ML estimates for real and hypothetical materials:

Calculations on AlIn₂Y [P4/mmm] with ML-r2SCAN meta-GGA yield an imaginary part of the interband dielectric function at 2 eV of 36.